# ML estimates (not first-principles results)

Sr2Pt2Na15 (R-3m) | ML-r2SCAN | resistivity at 300 K: 11.2 μΩ cm
Ga2Rh3Ge (Cmmm, no. 65) | ML-PBEsol | resistivity at 300 K: 19.6 μΩ cm
Fe7Ge (C2/m, no. 12) | ML-r2SCAN | resistivity at 300 K: 21.5 μΩ cm
NbTi16Hf7C8 (P21/c, no. 14) | ML-r2SCAN | resistivity at 300 K: 106 μΩ cm
Ti5HfO6 (P-62m, no. 189) | ML-r2SCAN | resistivity at 300 K: 35.2 μΩ cm
TiP (P63/mmc) | ML-r2SCAN | resistivity at 300 K: 26.9 μΩ cm
AgNi6Si4 (P-6m2) | ML-r2SCAN | resistivity at 300 K: 22.3 μΩ cm
YNi2Mg (P4mm, no. 99) | ML-r2SCAN | resistivity at 300 K: 14.2 μΩ cm
Th5PSe4 (Cmmm, no. 65) | ML-PBEsol + spin-orbit coupling | resistivity at 300 K: 28.8 μΩ cm
InSb2F4 (Cm, no. 8) | ML-r2SCAN | resistivity at 300 K: 56 μΩ cm
Ga8MgDy2Si3 (P4/mbm, no. 127) | ML-PBEsol | resistivity at 300 K: 26.2 μΩ cm
VSi (Pm-3m, no. 221) | ML-r2SCAN | resistivity at 300 K: 34.2 μΩ cm
BiSn7Zn4Te16 (Fd-3m, no. 227) | ML-PBEsol | resistivity at 300 K: 106 μΩ cm
Sn3SrS4 (Pm-3m, no. 221) | ML-r2SCAN | resistivity at 300 K: 63 μΩ cm
Sc12As2PtSe9 (C2/m) | ML-PBEsol + spin-orbit coupling | resistivity at 300 K: 64 μΩ cm
Sc5Bi4Se (R-3m) | ML-r2SCAN | resistivity at 300 K: 51 μΩ cm
InVNi2 (I4/mmm, no. 139) | ML-PBEsol | resistivity at 300 K: 83 μΩ cm
Lu2Sr (P63/mmc, no. 194) | ML-PBEsol + spin-orbit coupling | resistivity at 300 K: 88 μΩ cm
Be4Co3B2 (P-62m, no. 189) | ML-r2SCAN | resistivity at 300 K: 22.7 μΩ cm
La2CuO4 (I4/mmm) | ML-r2SCAN | resistivity at 300 K: 25.0 μΩ cm
Nb3ZrN (Cm) | ML-PBEsol | resistivity at 300 K: 61 μΩ cm
Zr3Ti2 (R3) | ML-r2SCAN | resistivity at 300 K: 140 μΩ cm
Sc2PtP (Amm2) | ML-PBEsol | resistivity at 300 K: 35.0 μΩ cm
In3Cd6TmSr2 (Amm2, no. 38) | ML-r2SCAN | resistivity at 300 K: 37.1 μΩ cm